Surrogate-model predictions

{"compound": "Cmce FeSi2(010) on Pnma YCrO3(110)", "method": "surrogate r2SCAN+rVV10", "work of separation (WoS) [J m⁻²]": 1.83}
{"compound": "P63/mmc Ta3AlC2(0001) on Pm-3m NdCd(111)", "method": "surrogate r2SCAN+rVV10", "work of separation (WoS) [J m⁻²]": 3.23}
{"compound": "Zn2V2O7(110) with a SiTe2(10-10) overlayer", "method": "surrogate r2SCAN+rVV10", "remark": "this method failed a lab check: work of separation", "work of separation (WoS) [J m⁻²]": 0.34}
{"compound": "P63/mmc WSe2(0001) on R-3m RbErS2(10-14)", "method": "surrogate r2SCAN+rVV10", "work of separation (WoS) [J m⁻²]": 0.33}
{"compound": "P4/mmm CoPt(101) on Pnnm Pd2B(101)", "method": "surrogate r2SCAN+rVV10", "work of separation (WoS) [J m⁻²]": 3.3}
{"compound": "CuPd(110) on Ti2N(111)", "method": "surrogate r2SCAN+rVV10", "remark": "this method has passed no lab check, and failed one on pairs that react", "interfacial cleavage energy [J m⁻²]": 3.31}
{"compound": "P-62m Pt2Ge(10-11) on Pm-3m LaPb3(110)", "method": "surrogate r2SCAN+rVV10", "work of separation (WoS) [J m⁻²]": 2.54}
{"compound": "Ag3Sn(001) with a TbZn(100) overlayer", "method": "surrogate r2SCAN+rVV10", "work of separation (WoS) [J m⁻²]": 2.39}
{"compound": "P63/mmc La(0001) on Fm-3m LaSb(100)", "method": "surrogate r2SCAN+rVV10", "work of separation (WoS) [J m⁻²]": 1.47}
{"compound": "I4/m Ga2Te5(101) on P63/mmc TlInS2(10-12)", "method": "surrogate r2SCAN+rVV10", "work of separation (WoS) [J m⁻²]": 0.44}
{"compound": "Pmc21 ScAlN2(010) [wurtzite (10-10)] on P3121 GaPO4(10-12)", "method": "surrogate r2SCAN+rVV10", "work of separation (WoS) [J m⁻²]": 2.32}
{"compound": "La4O4Se3(100) with a Pt2Si3(0001) overlayer", "method": "surrogate r2SCAN+rVV10", "remark": "this method failed a lab check: work of separation", "work of separation (WoS) [J m⁻²]": 1.09}
{"compound": "Co2B(110) with a BaAg5(10-10) overlayer", "method": "surrogate r2SCAN+rVV10", "work of separation (WoS) [J m⁻²]": 2.7}
{"compound": "cubic GaN(111)A with a CoSi2(111) overlayer", "method": "surrogate r2SCAN+rVV10", "remark": "this method failed a lab check: work of separation", "work of separation (WoS) [J m⁻²]": 2.67}
{"compound": "I-42d CuInTe2(110) on P3121 Te(10-10)", "method": "surrogate r2SCAN+rVV10", "work of separation (WoS) [J m⁻²]": 0.46}
{"compound": "V3Sb(100) with a W2C(111) overlayer", "method": "surrogate r2SCAN+rVV10", "work of separation (WoS) [J m⁻²]": 4.83}
{"compound": "CuAl2(101) with a Ti2GaN(0001) overlayer", "method": "surrogate r2SCAN+rVV10", "work of separation (WoS) [J m⁻²]": 3.92}
{"compound": "Ca3VN3(100) with a TlAlF4(001) overlayer", "method": "surrogate r2SCAN+rVV10", "work of separation (WoS) [J m⁻²]": 0.78}
{"compound": "PbS(100) with an YPt3(100) overlayer", "method": "surrogate r2SCAN+rVV10", "remark": "this method failed a lab check: work of separation", "work of separation (WoS) [J m⁻²]": 2.1}
{"compound": "PdAs2(111) with a Sr(0001) overlayer", "method": "surrogate r2SCAN+rVV10", "work of separation (WoS) [J m⁻²]": 2.64}
{"compound": "K2PtCl6(111) with a RhSi(111) overlayer", "method": "surrogate r2SCAN+rVV10", "remark": "this method failed a lab check: work of separation", "work of separation (WoS) [J m⁻²]": 1.24}
{"compound": "IrSi(010) with an Y2C(0001) overlayer", "method": "surrogate r2SCAN+rVV10", "work of separation (WoS) [J m⁻²]": 3.29}
{"compound": "P-3m1 Ag2F(10-10) on Ima2 Ba2In2O5(100)", "method": "surrogate r2SCAN+rVV10", "remark": "this method failed a lab check: work of separation", "work of separation (WoS) [J m⁻²]": 1.92}
{"compound": "LuS(100) with a Cr3C(001) overlayer", "method": "surrogate r2SCAN+rVV10", "work of separation (WoS) [J m⁻²]": 2.47}